Machine-learning estimates, not calculations

{"formula": "baddeleyite-type HfO2", "case": "Si_Hf-Mn_i", "xc": "ML-estimated DFT-HSE06", "binding energy of the complex for Si_Hf⁰ + Mn_i³⁺ ⇌ (Si_Hf-Mn_i)³⁺ (isolated defects minus complex) [eV]": 1.83}
{"formula": "monoclinic HfZrO4", "sg": "Pc, monoclinic", "case": "Te_O-V_Zr, an ordered alloy", "xc": "estimated DFT-HSE06", "binding energy of the complex for Te_O²⁺ + V_Zr⁴⁻ ⇌ (Te_O-V_Zr)²⁻ (isolated defects minus complex) [eV]": 4.34}
{"formula": "wurtzite GaN", "case": "S_N-Ta_Ga", "xc": "ML-DFT-HSE06", "binding energy of the complex for S_N¹⁺ + Ta_Ga¹⁺ ⇌ (S_N-Ta_Ga)²⁺ (isolated defects minus complex) [eV]": -0.5}
{"formula": "zinc-blende SiC", "case": "Br_Si-Se_Si", "xc": "ML-DFT-HSE06", "binding energy of the complex for p-type limit, E_F = E_v (isolated defects minus complex) [eV]": -2.2}
{"formula": "beta-Si3N4", "sg": "P63/m, hexagonal", "case": "Ta_Si-Te_N", "xc": "surrogate DFT-HSE06", "binding energy of the complex for neutral pair from neutral constituents (isolated defects minus complex) [eV]": 2.26}
{"formula": "alpha-quartz SiO2", "case": "Ba_Si-N_i", "xc": "estimated DFT-HSE06", "binding energy of the complex for neutral pair from neutral constituents (isolated defects minus complex) [eV]": 3.72}
{"formula": "Si-I", "case": "lattice vacancy complexed with the vanadium interstitial", "xc": "ML-estimated DFT-HSE06", "binding energy of the complex for n-type limit, E_F = E_c (isolated defects minus complex) [eV]": 2.85}
{"formula": "α-Al2O3", "sg": "R-3c, rhombohedral", "case": "Zn_Al-Cr_i", "xc": "surrogate DFT-HSE06", "binding energy of the complex for n-type limit, E_F = E_c (isolated defects minus complex) [eV]": 0.06}